About these data: all values are estimated by a machine-learned model of the named method and are neither calculated nor measured. Some random noise has been added.

Checked the ML-estimated HSE06 binding energy (energy released when two neutral defects form a neutral pair) for SiGe (F-43m) containing substitutional Co on the Ge site and Pt on the Si sublattice as nearest neighbours and got 0.5 eV.
Estimated work of separation (relaxed separated slabs minus the joined interface, per unit area, with the impurity on its preferred side) for a film of Ru(0001) on baryte-type BaSO4(100) with 5.2 C atoms per square nanometre at the interface (remark: not checked against measurements) (ML-estimated r2SCAN): 0.31 J/m².
Within ML-estimated r2SCAN, the segregation energy per dopant atom for the Bi-on-Si substitution at the interface between NbC and Si(001) (remark: an idealized interface) comes to -1.0 eV.
For the relaxed film-substrate work of separation for an interface holding 4.5e14 atoms/cm² of S between Re(0001) and wolframite-type MgWO4(-111) (remark: not checked against measurements), the ML-estimated r2SCAN value is about 0.1 J/m².
For the Cl_i defect in the interfacial region of Mo2C/SiGe(001) (remark: an idealized interface), we find the ML-estimated r2SCAN segregation energy (dopant energy at the best interface site minus that inside the semiconductor) to be -2.7 eV.
The table lists the ML-estimated HSE06 association energy (energy released on pairing, with all species neutral) for a pair of adjacent defects in germanium comprising a substitutional Ba atom and substitutional Mo as 1.87 eV.
In this work, the pairwise binding energy for Br on the Se sublattice in the first coordination shell of an adsorbed Ta atom in monolayer WSe2 (remark: all defects neutral) at the ML-estimated HSE06 level is about 2.65 eV.
In the ML-estimated HSE06 description of the Pt_Ge substitutional defect and one Pd atom in place of a host Si atom on neighbouring sites in SiGe, ordered as zinc blende (the real alloy is random), the pair binding energy (neutral charge states, negative if unbound) is 0.0 eV.
Note on Ta(110)/ZrO2(001) (tetragonal zirconia structure) with 7.7 atoms/nm² of Zr between film and substrate (remark: this method failed a lab check: a work of adhesion's change between two substrates): film-substrate work of separation (including relaxation, with the impurity remaining on the surface where it is more stable) with ML-estimated r2SCAN+rVV10 is 2.8 J/m².
